formula	symmetry	functional	remark	result
Fm3̄m radium fluoride (110) deposited on P4₂/nmc zirconia(100)	-	ML-r2SCAN+rVV10 with HSE06 band edges	-	band offset VBM(film) − VBM(substrate) -2.42 eV
zinc sulfide (001) contacted by Ag₃In	-	ML-r2SCAN with HSE06 band edges	this method failed a lab check	n-type Schottky barrier height 1.64 eV
MgZn11Ga	C2/m	ML-r2SCAN	-	electrical resistivity at 300 K 12.5 μΩ cm
MnGeBr₄	#31	ML-r2SCAN+U	-	effective hole mass 1.68 mₑ
Te₀.₅Se₀.₄Ge₀.₁ glass	-	ML-r2SCAN with HSE06's shift	a learned potential made the glass; this method failed a lab check	predicted Tauc-plot optical bandgap 0.80 eV
amorphous Ti0.9Al0.1O1.95 on 4H-SiC	-	ML-r2SCAN with hybrid band edges	a learned potential made the glass; this method failed a lab check	conduction band discontinuity (insulator minus the semiconductor) -0.38 eV
crystalline W₃Al on top of a-HfSiO₄	-	ML-r2SCAN	a learned potential made the glass	unrelaxed work of adhesion 1.84 J/m^2
BaAgYF₆	#149	ML-r2SCAN	-	conduction-band effective mass 0.67 mₑ